Estimated by a model fitted to DFT

polar orthorhombic HfO2, complex of In on the Hf site and Mg substituting for Hf by ML-estimated HSE06 => binding energy (positive if they attract) (In_Hf(-1) + Mg_Hf(+1) → In_Hf–Mg_Hf(0)) 0.86 eV
zinc-blende SiC, substitutional Pd on the Si site and an interstitial O atom side by side by ML-predicted HSE06 => binding energy of the complex formed via Pd_Si(-2) + O_i(0) → Pd_Si–O_i(-2) 0.57 eV